Estimated by a model fitted to DFT

m-HfO2, nearest-neighbor pair of substitutional Sc on the Hf sublattice and Mn in place of one Hf atom / ML-HSE06 (remark: shallow levels aren't counted) / transition level below conduction band (-1/-2): 3.6 eV
bixbyite Y2O3, first-neighbour pair formed by Be substituting for Y and Cu at an interstitial site / estimated HSE06 (remark: shallow levels aren't counted) / ε(0/-1) referenced to the valence band edge: 4.93 eV
YF3 [Pnma], Se migration by the interstitial mechanism, orthorhombic, charge +2 / surrogate HSE06 / hopping barrier for long-range diffusion: 1.28 eV
fluorite CeO2, Hf_Ce-Na_i pair / surrogate HSE06 (remark: shallow levels aren't counted) / transition level above valence band (+2/+1): 0.63 eV
wurtzite GaN, Na on Ga's site next to a vacancy of Ga / ML-estimated HSE06 / binding energy of the complex formed via Na_Ga(-2) + v_Ga(0) → Na_Ga–v_Ga(-2): 0.69 eV
bixbyite Sc2O3, complex of Te on the O site and a V_O vacancy / ML-estimated HSE06 (remark: shallow levels aren't counted) / E(+4/+2) − E_VBM: 1.35 eV
C [Fd-3m], Ge on C's site next to interstitial vanadium (V, which isn't a vacancy) / surrogate HSE06 / pairing energy (energy cost of separating the pair) for Ge_C^0 + vanadium_i^+2 -> (Ge_C-vanadium_i)^+2: 0.26 eV
SiC [F-43m], In on interstitial sites with charge +1, 3C / ML-r2SCAN / diffusion barrier: 2.02 eV
anatase TiO2, interstitial F atom directly beside substitutional Cl on the O site / estimated HSE06 / Fermi-level-dependent binding energy at the conduction band's bottom: 0.37 eV
silicon, Mn interstitial next to interstitial Ni / estimated HSE06 (remark: shallow levels aren't counted) / +2/+1 level, VBM-referenced: 0.3 eV
hexagonal La2O3 [P-3m1], complex of an Y_La substitution and interstitial Fe / ML-predicted HSE06 / complex binding energy for total charge +1: 0.21 eV
wurtzite AlN [P63mc], Fe_Al-Zn_Al complex / ML-estimated HSE06 (remark: shallow levels aren't counted) / -1/-2 thermodynamic level below the CBM: 1.61 eV
α-Al2O3, substitutional Hf on the Al sublattice next to a Li_i interstitial / ML-predicted HSE06 (remark: shallow levels aren't counted) / transition level above valence band (+1/0): 6.17 eV
wurtzite ZnO, Mg replacing a Zn atom next to Mg in place of one Zn atom / ML-HSE06 / neutral-state association energy: -0.01 eV
rock-salt MgO, interstitial H atom and Sc on the Mg sublattice side by side / ML-estimated HSE06 (remark: shallow levels aren't counted) / E(+2/0) − E_VBM: 4.06 eV
HfZrO4 [Pc], N-on-O substitution and one S atom in place of a host O atom side by side, an ordered alloy / ML-predicted HSE06 / pair binding energy (N_O(+1) + S_O(+2) → N_O–S_O(+3)): 1.97 eV
Si2N2O [Cmc21], nearest-neighbour configuration of the Ni interstitial and the Lu-on-Si substitution / ML-HSE06 / complex binding energy, Lu_Si(-1) + Ni_i(+1) → Lu_Si–Ni_i(0): 1.38 eV
tetragonal SrTiO3 [I4/mcm], indium at a titanium site paired with scandium replacing a titanium atom / ML-estimated HSE06 / binding energy (positive if they attract) (Fermi level at the conduction band's bottom): -0.23 eV
GaAs [F-43m], F migration by the vacancy mechanism, zinc-blende, on As's site, paired with a vacancy of As, charge -1 / ML-estimated HSE06 / hopping barrier for long-range diffusion: 2.58 eV
m-ZrO2, N-on-O substitution directly beside one K atom in an interstitial position / ML-estimated HSE06 / pair binding energy (N_O(-1) + K_i(+1) → N_O–K_i(0)): 0.36 eV
argutite (GeO2), Sc occupying one Ge site directly beside Sb at a site normally held by Ge / ML-estimated HSE06 / binding energy of the pair in charge state 0: 0.48 eV
beta-gallium oxide, Be-for-Ga substitution neighboring a vanadium interstitial defect / ML-estimated HSE06 hybrid DFT / binding energy ((Be_Ga-vanadiumᵢ)[0] from Be_Ga[−1] + vanadiumᵢ[+1], energy cost of separating the pair): 1.05 eV
alpha-quartz SiO2 [P3221], arsenic replacing an oxygen atom next to substitutional carbon on the oxygen sublattice / ML-predicted HSE06 / binding energy of the neutral pair: 2.96 eV
ZnTe, vacancy-mediated Ge_Zn (V_Zn partner) [0], zinc-blende / ML-estimated HSE06 / migration barrier: 1.74 eV
beta-Si3N4, complex of K at a Si site and an extra, interstitial H atom / ML-HSE06 / binding energy for K_Si(-3) + H_i(-1) → K_Si–H_i(-4): -0.84 eV
bcc Mo, Nb substituting Mo and migrating via a Mo vacancy / ML-r2SCAN / migration energy: 1.49 eV
bulk 2H-WS2, complex of F on the S sublattice and the Si_W substitutional defect at nearest-neighbour separation / ML-HSE06 / energy released by the reaction F_S(+1) + Si_W(-1) → F_S–Si_W(0): 1.28 eV
2H-WSe2 [P63/mmc], P on Se's site next to Ti on W's site / estimated HSE06 (remark: shallow levels aren't counted) / ε(-1/-2) referenced to the valence band edge: 0.74 eV
Ag [Fm-3m], Ag-site Ga with an adjacent Ag vacancy, fcc / estimated r2SCAN / migration barrier: 0.56 eV
bulk 2H-MoS2, one W atom in place of a host Mo atom as a nearest neighbour of O at an interstitial site / ML-predicted HSE06 / pair binding energy for a Fermi level at mid-gap: -0.04 eV